Surrogate-model predictions for real and hypothetical materials (not first-principles results):

monoclinic NbCsS₆ (Cc, monoclinic) by ML-r²SCAN+rVV10 → mean electron effective mass 4.7 electron masses
Ba2PtO4 (P3m1) by ML-r²SCAN → mean electron effective mass 3.8 electron masses
monoclinic Sn₂VCdS₅ (P2₁, monoclinic) by ML-r²SCAN+rVV10 → mean electron effective mass 3.0 electron masses
Ba4MgZnP4 (Ibam) by ML-r²SCAN → mean electron effective mass 0.51 electron masses
rhombohedral KAtO₃ (R3m, rhombohedral) by ML-r²SCAN → mean electron effective mass 0.32 electron masses
monoclinic URb₂Br₂Cl₄ (C2/m, monoclinic) by ML-r²SCAN+U → mean electron effective mass 15.5 electron masses
hexagonal KAuN₁₂ (P-6m2, hexagonal) by ML-r²SCAN → mean electron effective mass 2.8 electron masses
orthorhombic Ti₂N₂HF (Pmm2, orthorhombic) by ML-r²SCAN+rVV10 → mean electron effective mass 0.77 electron masses
Ag2CdSiO4 (Cm) by ML-r²SCAN, without spin-orbit coupling, over all directions → mean electron effective mass 0.39 electron masses
triclinic Si₁₈H₄F₄N₄S₄ (P1, triclinic) by ML-r²SCAN+rVV10 → mean electron effective mass 0.60 electron masses
KBaScMoO6 (P42/mmc) by ML-r²SCAN → mean electron effective mass 0.78 electron masses
BaSrZnP2 (Cmc21) by ML-r²SCAN+rVV10 → mean electron effective mass 0.36 electron masses
FrAuI3 (I4/mmm) by ML-r²SCAN+rVV10 → mean electron effective mass 0.173 electron masses
orthorhombic Sn₁₆O₃₁Se (Fmm2, orthorhombic) by ML-r²SCAN → mean electron effective mass 0.228 electron masses
rhombohedral GaZnPS (R3m, rhombohedral) by ML-r²SCAN+rVV10 → mean electron effective mass 0.32 electron masses
C3H3AsO2S2 (P21/c) by ML-r²SCAN+rVV10 → mean electron effective mass 2.76 electron masses
Rb2AlGaO4 (I41/amd) by ML-r²SCAN → mean electron effective mass 0.41 electron masses
triclinic KSb₂Cl₇ (P-1, triclinic) by ML-r²SCAN+rVV10 → mean electron effective mass 1.58 electron masses
monoclinic UCl₃·6H₂O (P2/c, monoclinic) by ML-r²SCAN+rVV10 → mean electron effective mass 0.52 electron masses
monoclinic SrCaC₂O₆ (C2/c, monoclinic) by ML-r²SCAN → mean electron effective mass 1.46 electron masses
orthorhombic SnIn₂S₄ (Cmcm, orthorhombic) by ML-r²SCAN → mean electron effective mass 0.34 electron masses
hexagonal V₆Mn₃Ca₃Sr₂S₂₆ (P6₃mc, hexagonal) by ML-r²SCAN+U → mean electron effective mass 4.7 electron masses
tetragonal ReRb₂Cl₄F₂ (I4/mmm, tetragonal) by ML-r²SCAN+rVV10 → mean electron effective mass 22.0 electron masses
triclinic Mn₂MgLiO₄ (P-1, triclinic) by ML-r²SCAN+U → mean electron effective mass 2.17 electron masses